Machine-learning estimates, not calculations

Task: estimate the ML-HSE06 result for the Sn-on-Al substitution paired with the K_Al substitutional defect at nearest-neighbour distance in w-AlN (remark: shallow levels aren't counted).
Answer: +2/+1 level relative to the VBM 0.27 eV

Task: estimate the surrogate HSE06 result for Br on N's site next to Fe on Ga's site in wurtzite GaN (P63mc) (remark: shallow levels aren't counted).
Answer: +2/+1 level relative to the VBM 1.28 eV